# Learned estimates of DFT results for materials that may not exist (not simulated directly)

At the ML-DFT-r2SCAN level, a dilute Ir solute in Ti in Pm-3n shows a heat of solution from its element of -2.1 eV.